Estimated by a model fitted to DFT

Task: estimate the ML-HSE06 result for one N atom in an interstitial position next to one Nb atom in place of a host Ga atom in wurtzite GaN (remark: shallow levels aren't counted).
Answer: ε(0/-1) above the valence band maximum 3.12 eV

Q: What does ML-estimated HSE06 give for the Sn_C substitutional defect directly beside one As atom in place of a host C atom in 3C-SiC (F-43m)?
A: The binding energy (positive if they attract) (As_C(+1) + Sn_C(+1) → As_C–Sn_C(+2)) is -0.48 eV.

Task: estimate the ML-predicted HSE06 result for Sc on Si's site next to interstitial H in silicon.
Answer: binding energy (positive if they attract) (between neutral defects) 1.98 eV

Task: estimate the ML-HSE06 result for the Zn_C substitutional defect directly beside an interstitial F atom in C (Fd-3m).
Answer: binding energy for all-neutral constituents 3.44 eV

Task: estimate the surrogate HSE06 result for Y on La's site next to interstitial vanadium (V, which isn't a vacancy) in rhombohedral LaAlO3 (R-3c).
Answer: binding energy (positive if they attract) (Y_La(0) + vanadium_i(0) → Y_La–vanadium_i(0)) 0.3 eV

Q: What does ML-predicted HSE06 give for a nearest-neighbor pair of a nickel interstitial and silicon at an yttrium site in bixbyite Y2O3?
A: The pair binding energy (Si_Y(+2) + Ni_i(+2) → Si_Y–Ni_i(+4)) is 0.34 eV.

Task: estimate the surrogate HSE06 result for a complex of S occupying one O site and P on the O sublattice at nearest-neighbour separation in β-Ga2O3 (remark: shallow levels aren't counted).
Answer: ε(+3/+1) above the valence band maximum 1.67 eV

Task: estimate the ML-HSE06 result for substitutional Cu on the Hf sublattice paired with Sc in place of one Hf atom in polar orthorhombic HfO2 (remark: shallow levels aren't counted).
Answer: transition level above valence band (-2/-3) 2.07 eV

Task: estimate the ML-estimated HSE06 result for an extra H atom between lattice sites in the first coordination shell of the Zr-on-Si substitution in sinoite (Si2N2O).
Answer: binding energy of the complex formed via Zr_Si(-2) + H_i(-1) → Zr_Si–H_i(-3) -0.42 eV

Task: estimate the ML-HSE06 result for one Ta atom in place of a host Zr atom with the S-on-O substitution as its nearest neighbour in monoclinic ZrO2 (remark: shallow levels aren't counted).
Answer: ε(+7/+5) − E_V 0.81 eV

Task: estimate the surrogate HSE06 result for Sb substituting for Sn in the first coordination shell of one W atom in place of a host Sn atom in rutile SnO2.
Answer: complex binding energy, Sb_Sn(+1) + W_Sn(+1) → Sb_Sn–W_Sn(+2) -0.33 eV

Task: estimate the ML-estimated HSE06 result for the C_i-Cl_i complex in zinc-blende GaP.
Answer: energy lowering upon pairing, C_i(0) + Cl_i(0) → C_i–Cl_i(0) 1.45 eV